Surrogate-model predictions

compound, symmetry, case, method, remark, result
monoclinic ZrO2, -, Al_Zr substitutional defect in the first coordination shell of the Be_i defect, estimated HSE06, shallow levels aren't counted, thermodynamic charge transition level (+2/+1) from the valence band 0.3 eV
InGaZnO4, P2/m, "Ba on Zn's site next to La on Ga's site, an ordered alloy", estimated HSE06, shallow levels aren't counted, "+2/+1 level, VBM-referenced 0.2 eV"